Approximate values from a learned model for real and hypothetical materials (not calculations).

We ran ML-hybrid DFT (HSE06) on interstitial H in BiRhS [P213] (remark: further charges may be stable) and found that its (1+/0) donor level above the valence band is 0.88 eV.

When the (010) surface of WO3 [Pnma] is calculated with ML-DFT (r2SCAN), the surface energy per unit area is 0.41 J m⁻².

We ran ML-DFT (r2SCAN) on InCuSi3S7 [P31] and found that its modulus of rigidity is 16.7 GPa.

We ran ML-DFT (r2SCAN) on Ba$_{2}$In$_{4}$Ga$_{3}$Bi [P$\bar{4}$m2] and found that its bulk modulus B$_{0}$ is 42.9 GPa.

When amorphous (Al$_{2}$O$_{3}$)$_{0.343}$(SiO$_{2}$)$_{0.54}$(Ta$_{2}$O$_{5}$)$_{0.117}$ is calculated with an ML model of a learned potential, the ρ is 3.40 g/cc.

When the (0001) surface of RbPaAs2 [R-3m] (from the bulk band edges) is calculated with ML-DFT (r2SCAN), the E$_{vac}$ − E$_{VBM}$ is 1.72 eV.

When a LaCd (100) (Pm$\bar{3}$m)/Cu$_{2}$CdSiTe$_{4}$ (001) (I$\bar{4}$2m) stack is calculated with ML-r²SCAN+rVV10 with HSE06 band edges (remark: this method failed a lab check), the n-type Schottky barrier is 0.73 eV.

When amorphous Fe56Co26B8Zr10 is calculated with ML-DFT (r2SCAN) (remark: a learned potential made the glass), the ρ is 7.68 g/cc.

We ran ML-r²SCAN+rVV10 on Mg$_{2}$ZrS$_{4}$ [P4$_{1}$22] and found that its direction-averaged phonon thermal conductivity of the isotopically pure crystal at room temperature from the Boltzmann transport equation with r2SCAN is 5.2 W m⁻¹ K⁻¹.

We ran ML-DFT (r2SCAN) on the VMnRuPt(012) surface [Pmmm] and found that its meta-GGA (r2SCAN) adsorption energy for *H is -0.79 eV.

When Ba$_{5}$Ti$_{2}$Al$_{5}$In$_{5}$Au$_{12}$ [P$\bar{6}$m2] is calculated with ML-DFT (r2SCAN), the electron-phonon resistivity at 300 K is 77 μΩ cm.

We ran ML-r²SCAN+rVV10 on InHf$_{2}$ZrS$_{6}$ [P$\bar{3}$1m] and found that its estimated E$_{g}$ is 0.00 eV.

When NaPtSi3 [I4mm] is calculated with ML-DFT (r2SCAN), the E$_{f}$ is -0.35 eV per atom.

When Ge on Sb's site in Sr3Ga3SbSi2O14 [P321] is calculated with ML-r²SCAN with HSE06 band edges (remark: further charges may be stable), the (0/1−) acceptor level above the valence band is 1.82 eV.

When amorphous (Lu$_{2}$O$_{3}$)$_{0.379}$(TiO$_{2}$)$_{0.345}$(TeO$_{2}$)$_{0.276}$ is calculated with ML-r²SCAN+rVV10 (remark: a learned potential made the glass), the ΔE$_{f}$ is -3.14 eV per atom.

We ran ML-DFT (r2SCAN) on the PtSi/CdS (000$\bar{1}$) interface and found that its γ$_{int}$ is 0.86 J m⁻².

We ran ML-DFT (r2SCAN) on a dilute Ag impurity in Al [I4$_{1}$/amd] and found that its E$_{sol}$ relative to the pure solute element is 0.25 eV.

We ran ML-hybrid DFT (HSE06) on Ca$_{3}$Ge$_{3}$Mo$_{2}$O$_{12}$ [Ia$\bar{3}$d] and found that its estimated E$_{g}$ is 2.75 eV.

We ran ML-DFT (r2SCAN) on SrCa$_{2}$AsP [P4/mmm] and found that its m$_{h}$* is 0.41 m_e.

We ran ML-DFT (r2SCAN) on Ca$_{2}$VAs$_{2}$PO$_{12}$ [P$\bar{3}$m1] and found that its E$_{f}$ is -2.32 eV per atom.

We ran ML-DFT (r2SCAN) on the Rb$_{2}$AgF$_{5}$(111) surface [P4/mmm] and found that its meta-GGA (r2SCAN) adsorption energy for *O is 3.67 eV.

We ran ML-rev-vdW-DF2 on Br$_{3}$Cl [P$\bar{1}$] and found that its E$_{f}$ is -0.03 eV per atom.

When ZrSi in contact with a-SiO$_{2}$ is calculated with ML-DFT (r2SCAN) (remark: a learned potential made the glass; this method failed a lab check), the Φ$_{m}$,eff is 3.78 eV.

When Y$_{2}$In$_{3}$Si [Pmm2] is calculated with ML-DFT (r2SCAN), the plasma frequency ω$_{p}$ is 3.94 eV.

When monolayer SnS2 on Cu(110) is calculated with ML-r²SCAN+rVV10 with HSE06 band edges (remark: this method failed a lab check), the n-type Schottky barrier is 0.56 eV.

When amorphous (HfO$_{2}$)$_{0.708}$(TiO$_{2}$)$_{0.198}$(Al$_{2}$O$_{3}$)$_{0.042}$(BaO)$_{0.052}$ is calculated with ML-r²SCAN+rVV10 (remark: a learned potential made the glass), the ρ is 7.84 g/cc.

When a $\mathrm{Fe_{Ge}}$ center in Be$_{2}$AlGe$_{2}$N$_{5}$ [P$\bar{1}$] is calculated with an ML model of the study of a defect (r²SCAN, against HSE06's band edges, with one trapped carrier's self-interaction removed) (remark: further charges may be stable), the defect formation energy (DFE) with E$_{F}$ at the center of the band gap, under defect-favoring growth conditions is 1.69 eV.

When Zr$_{3}$TiZn$_{8}$ [C2/c] is calculated with ML-DFT (r2SCAN), the plasma frequency ω$_{p}$ is 2.72 eV.

We ran ML-r²SCAN+rVV10 with HSE06 band edges on Ia-3 La2O3(110) on P3221 SiO2(10-11), fit 3 and found that its band offset VBM(film) − VBM(substrate) is 2.28 eV.

We ran ML-HSE06 + spin-orbit coupling on an In$_{0.1875}$Ga$_{0.8125}$As$_{0.125}$Sb$_{0.875}$/MgS$_{0.375}$Se$_{0.625}$ heterostructure, coherently strained to (001)-oriented InP (remark: this method failed a lab check) and found that its band offset VBM(first layer) − VBM(second layer) is 2.54 eV.

We ran ML-hybrid DFT (HSE06) on TiTaF$_{7}$ [Pnnm] and found that its ε$_{∞}$ is 2.45.

We ran ML-r²SCAN+rVV10 on amorphous Ge$_{5}$Se$_{23}$S$_{72}$ (at.%) (remark: a learned potential made the glass) and found that its ΔE$_{f}$ is 0.05 eV per atom.